Output of a DFT surrogate for materials that may not exist:

V3Sr electrode on a-SiO2 by ML-r2SCAN meta-GGA (remark: a learned potential made the glass) => unrelaxed Wad 2.3 J/m^2
crystalline WZrN2 electrode on a-ZrO2, interfacial oxygen 7 nm⁻² by ML-r2SCAN meta-GGA (remark: a learned potential made the glass) => unrelaxed Wad 4.3 J/m^2
crystalline RuCo electrode on a-HfO2, interfacial oxygen 4.5 nm⁻² by ML-r2SCAN meta-GGA (remark: a learned potential made the glass) => unrelaxed Wad 1.9 J/m^2
crystalline PtW electrode on a-ZrO2 by ML-r2SCAN meta-GGA (remark: a learned potential made the glass) => unrelaxed Wad 3.0 J/m^2
Pt3Sr on amorphous ZrO2 by ML-r2SCAN meta-GGA (remark: a learned potential made the glass) => unrelaxed Wad 2.1 J/m^2
crystalline RuCa electrode on a-Al2O3 by ML-r2SCAN meta-GGA (remark: a learned potential made the glass) => unrelaxed Wad 3.2 J/m^2
BeIn electrode on a-ZrO2 by ML-r2SCAN meta-GGA (remark: a learned potential made the glass) => unrelaxed Wad 2.0 J/m^2
crystalline Ir3W on amorphous HfO2 by ML-r2SCAN meta-GGA (remark: a learned potential made the glass) => unrelaxed Wad 2.3 J/m^2